Rough figures, taken from calculations and perturbed at random

cubic silicon carbide (F-43m), diffusion of interstitial Cu, 3C, q=+1; approximate r2SCAN; 3D migration energy barrier E<sub>m</sub>: 1.33 eV
orthorhombic hafnium oxide (Pca2<sub>1</sub>), diffusion of interstitial vanadium, polar orthorhombic, q=+2, unpaired electrons: 3; approximate HSE06 (remark: r2SCAN's barrier changed by +0.32 eV from the smaller supercell to the larger, so it may not be converged in the cell's size); E<sub>m</sub> along [0 0 1]: 3.06 eV
YOF (R-3m), Fe migration by the interstitial mechanism, rhombohedral, charge +1, unpaired electrons: 3; approximate r2SCAN; (0 0 1) in-plane migration barrier: 2.32 eV